Estimated by a model fitted to DFT

formula	theory	remark	work of separation [J/m^2]
FeRh (111) with a CuAu (001) overlayer	ML-estimated r²SCAN+rVV10	-	3.47
Pbam Y4C5(010) on R-3m RbTmS2(10-14)	ML-estimated r²SCAN+rVV10	this method failed a lab check: work of separation	1.18
Fd-3m LaRu2(100) on Fd-3m YRh2(100)	ML-estimated r²SCAN+rVV10	-	4.12
P4/nmm BaHCl(001) on P4/nmm AcOCl(001)	ML-estimated r²SCAN+rVV10	-	0.61
Nb₂GaC (0001) with a Ga (111) overlayer	ML-estimated r²SCAN+rVV10	-	3.78
cubic SrZrO₃ (100) with a Li₃N (101̄0) overlayer	ML-estimated r²SCAN+rVV10	-	1.85
Mg₂Si (110) with a TaNi₃ (001) overlayer	ML-estimated r²SCAN+rVV10	this method failed a lab check: work of separation	2.95
IrF₃ (011̄2) with a HfSi (210) overlayer	ML-estimated r²SCAN+rVV10	this method failed a lab check: work of separation	2.57